Machine-learning estimates for known or invented materials (not calculations).

ML-r²SCAN predicts that monoclinic ZnAu2Ag2 (C2/c, no. 15) has a G-modulus of 25.9 GPa. ML-r²SCAN+rVV10 with HSE06 band edges predicts that Rb2O(110) on top of CaMoO4(001) has a barrier height for holes going from Rb2O to CaMoO4 of 3.52 eV. ML-r²SCAN with HSE06's shift gives amorphous W–Sn–Ga–Sb (47 at.% W, 18 at.% Sn, 10 at.% Ga and 25 at.% Sb) (remark: a learned potential made the glass; this method failed a lab check) an estimated optical gap E_opt from Tauc extrapolation of 1.71 eV. ML-r²SCAN+rVV10 predicts that amorphous In–Si–Se–S (5 at.% In, 5 at.% Si, 47 at.% Se and 43 at.% S) (remark: a learned potential made the glass) has a volumetric mass density of 3.32 g cm⁻³. ML-r²SCAN+rVV10 predicts that the (110) cubic Ag36Be3K8Te28 surface (Pa-3, no. 205) has a γ_surf of 0.45 J m⁻². ML-r²SCAN+U gives Ca6Te2SeO15 (P-4) an electron band mass of 0.70 m₀. ML-r²SCAN predicts that K2Be8As3P3 (P-1) (remark: without LO-TO splitting) has a highest optical phonon frequency at Γ of 637 cm-1. ML-r²SCAN predicts that monoclinic Nb6Sb2N (C2/m, no. 12) has an estimated band-gap energy of 0.00 eV. ML-r²SCAN gives the (115) orthorhombic Hf2Si surface (Fddd, no. 70) a work function Φ of 3.99 eV. ML-r²SCAN predicts that trigonal Eu2H3Br (P-3m1, no. 164) has a bulk modulus B of 40.7 GPa. ML-r²SCAN gives the Sr_Sb–Sb_Sr double antisite in orthorhombic SrSbF5 (Pbcm, no. 57) (charge: 0) an E_f (close antisite pair) of 1.27 eV. ML-r²SCAN with HSE06's shift predicts that amorphous Ge–Sb–Te–S (32 at.% Ge, 22 at.% Sb, 26 at.% Te and 20 at.% S) (remark: a learned potential made the glass; this method failed a lab check) has an estimated optical gap E_opt from Tauc extrapolation of 0.50 eV.